Crystal & Functional & Remark & Result \\
\hline
Ge$_{1-x}$Sn$_{x}$ (x = 0.03125)/Ge heterojunction on a (001) Ge substrate & ML-HSE06 with spin–orbit coupling & this method failed a lab check & E$_{v}$(Ge$_{0.96875}$Sn$_{0.03125}$) - E$_{v}$(Ge) 0.07 eV \\
Ge/Si$_{1-x}$Ge$_{x}$ (x = 0.15625) heterojunction on a (001) Si$_{0.71875}$Ge$_{0.28125}$ substrate & ML-HSE06 with spin–orbit coupling & this method failed a lab check & E$_{v}$(Ge) - E$_{v}$(Si$_{0.84375}$Ge$_{0.15625}$) 0.83 eV \\
GaAs/ZnS$_{0.25}$Se$_{0.0625}$Te$_{0.6875}$ heterojunction on a (001) MgSe$_{0.875}$Te$_{0.125}$ substrate & ML-HSE06 with spin–orbit coupling & this method failed a lab check & E$_{v}$(GaAs) - E$_{v}$(ZnS$_{0.25}$Se$_{0.0625}$Te$_{0.6875}$) 0.44 eV \\
InP/GaP0.3125Sb0.6875 on InP(001) & ML-HSE06 with spin–orbit coupling & this method failed a lab check & E$_{v}$(InP) - E$_{v}$(GaP$_{0.3125}$Sb$_{0.6875}$) -0.88 eV \\
InAs$_{1-x}$Sb$_{x}$ (x = 0.5)/In$_{0.4375}$Ga$_{0.5625}$As$_{0.75}$Sb$_{0.25}$ heterojunction on a (001) GaAs substrate & ML-HSE06 with spin–orbit coupling & this method failed a lab check & E$_{v}$(InAs$_{0.5}$Sb$_{0.5}$) - E$_{v}$(In$_{0.4375}$Ga$_{0.5625}$As$_{0.75}$Sb$_{0.25}$) 0.42 eV \\
In0.5625Ga0.4375As/Al0.9375Ga0.0625As on Ge(110) & ML-HSE06 with spin–orbit coupling & this method failed a lab check & E$_{v}$(In$_{0.5625}$Ga$_{0.4375}$As) - E$_{v}$(Al$_{0.9375}$Ga$_{0.0625}$As) 0.78 eV \\
In$_{0.25}$Al$_{0.6875}$Ga$_{0.0625}$N/Al$_{x}$Ga$_{1-x}$N (x = 0.25) heterojunction on a (0001) AlN substrate & ML-HSE06 with spin–orbit coupling & this method failed a lab check & E$_{v}$(In$_{0.25}$Al$_{0.6875}$Ga$_{0.0625}$N) - E$_{v}$(Al$_{0.25}$Ga$_{0.75}$N) 0.07 eV \\
In0.0625Al0.125Ga0.8125N/AlN on GaN(0001) & ML-HSE06 with spin–orbit coupling & this method failed a lab check & E$_{v}$(In$_{0.0625}$Al$_{0.125}$Ga$_{0.8125}$N) - E$_{v}$(AlN) 0.49 eV \\
Al0.25Ga0.75N/ZnO on AlN(0001) & ML-HSE06 with spin–orbit coupling & this method failed a lab check & E$_{v}$(Al$_{0.25}$Ga$_{0.75}$N) - E$_{v}$(ZnO) -0.33 eV \\
AlP0.25Sb0.75/GaAs0.375Sb0.625 on GaSb(001) & ML-HSE06 with spin–orbit coupling & this method failed a lab check & E$_{v}$(AlP$_{0.25}$Sb$_{0.75}$) - E$_{v}$(GaAs$_{0.375}$Sb$_{0.625}$) -0.45 eV \\
AlAs/In0.1875Ga0.8125P0.5Sb0.5 on Zn0.375Mg0.625S(110) & ML-HSE06 with spin–orbit coupling & this method failed a lab check & E$_{v}$(AlAs) - E$_{v}$(In$_{0.1875}$Ga$_{0.8125}$P$_{0.5}$Sb$_{0.5}$) -1.10 eV \\
AlAs$_{1-x}$P$_{x}$ (x = 0.1875)/AlP heterojunction on a (001) CdS substrate & ML-HSE06 with spin–orbit coupling & this method failed a lab check & E$_{v}$(AlAs$_{0.8125}$P$_{0.1875}$) - E$_{v}$(AlP) 0.23 eV \\